Estimated by a model fitted to DFT

Q: What does estimated HSE06 hybrid DFT give for B on Ga's site next to Zr on Ga's site in zinc-blende GaP (space group F-43m)?
A: The pairing energy for B_Ga⁰ + Zr_Ga⁰ -> (B_Ga–Zr_Ga)⁰ (> 0 is attractive) is 0.17 eV.

Task: estimate the ML-estimated HSE06 hybrid DFT result for Se on O's site next to Zr on Hf's site in monoclinic HfO2 (space group P21/c).
Answer: pairing energy for Se_O⁶⁺ + Zr_Hf⁰ -> (Se_O–Zr_Hf)⁶⁺ (> 0 is attractive) -0.06 eV

Q: What does ML-predicted HSE06 hybrid DFT give for the Si_W–Be_W pair in 2H-tungsten diselenide?
A: The pairing energy for Be_W¹⁻ + Si_W⁰ -> (Be_W–Si_W)¹⁻ (> 0 is attractive) is 0.5 eV.

Q: What does ML-estimated HSE06 hybrid DFT give for interstitial N next to interstitial Si in diamond cubic Si (space group Fd-3m)?
A: The pairing energy for Nᵢ¹⁻ + Siᵢ⁰ -> (Nᵢ–Siᵢ)¹⁻ (> 0 is attractive) is 2.8 eV.